Estimates, from a fitted model

Columns: ML-estimated band-gap energy [electron volts]; ML-estimated Debye temperature Θ_D [kelvin]
Cs1.7Rb0.3Dy4CdS8 (#2) = 2.9 221
I3NiRb = 1.5 121
HgGa4As3.7P0.3Se = 1.0 272
CaW0.89Mo0.11O4 = 4.5 343
Cs3Bi4SbS9 = 1.3 166
La2Cr3S12In3 = 1.1 298
CaFeBiO4 (Pnma) = 2.1 360
Tl2Mo3Te3O16 = 3.0 253
Li2Tb2SiSe6 = 2.4 240
Sn3H5N = 2.3 194
K2RbDyZnSe4 = 2.6 180
Cs3GdBr6 = 4.8 119
CsGaWS4 = 1.8 180
K0.3Na0.7ClO3 = 7.7 308
SnZr0.63Hf0.37Se3 = 0.9 192
SiC0.98O0.02 = 2.8 1088